Surrogate-model predictions

ML-estimated HSE06 predicts that a complex of As replacing an O atom and interstitial F in α-quartz SiO2 [P3221] (remark: shallow levels aren't counted) has a -1/-2 level below the conduction band minimum of 2.45 eV.

ML-HSE06 gives W at a Hf site beside a Cu atom occupying a Hf site in ferroelectric orthorhombic HfO2 (remark: shallow levels aren't counted) a charge transition level (-2/-3) below the conduction band minimum of 1.99 eV.

ML-predicted HSE06 predicts that the 1NN complex of a vacancy left by a missing P atom with a single C interstitial in zinc-blende GaP (remark: shallow levels aren't counted) has a transition level below conduction band (+2/+1) of 2.23 eV.

ML-estimated HSE06 predicts that the Ti-on-B substitution with the Ta-on-B substitution as its nearest neighbour in cubic BN (remark: shallow levels aren't counted) has a distance of the -1/-2 level below the conduction band of 0.05 eV.